ML estimates

ML-r2SCAN run on ZrAlSi2 (Cmcm, orthorhombic) finished: lowest plasmon = 18.0 eV
ML-r2SCAN run on MgZn3Ga9Ni3 (Fmm2, orthorhombic) finished: reflectance (dip in reflectance) = 64.3 %